crystal	space group	functional	electron effective mass [m0]
sodium copper scandium oxide Na2CuScO4	No. 33	ML-r²SCAN	1.95
Ga2TeS4	No. 87	ML-r2SCAN+rVV10	0.53
Ra4Mg8Nb6W3O36	No. 160	ML-r²SCAN	3.0
Li3Mg2NbO6	C2/m	ML-r²SCAN	1.85
BeAl2Po4	I-4	ML-r2SCAN+rVV10	0.209
C16H11WOS	No. 9	ML-r2SCAN+rVV10	6.4
SrEr2Mg3PS10	No. 36	ML-r²SCAN	3.1
BaTm2B3AsSe6	P-3m1	ML-r2SCAN+rVV10	0.48
Zn4PS2Cl	No. 121	ML-r2SCAN+rVV10	0.229
potassium barium tin phosphide K4Ba2SnP4	No. 9	ML-r2SCAN+rVV10	0.34
GaSiO3	No. 4	ML-r²SCAN	2.34
Cs2LaCeCd8Te6S6	No. 12	ML-r2SCAN+rVV10	1.14
Tl2ZnCdHgS4	No. 60	ML-r2SCAN+rVV10	0.40
Rb2CoGe2BiO8	No. 19	ML-r²SCAN	27.3
silver yttrium sulfide AgYS2	No. 33	ML-r²SCAN	0.77
Sr2TaO3N	No. 113	ML-r²SCAN	0.46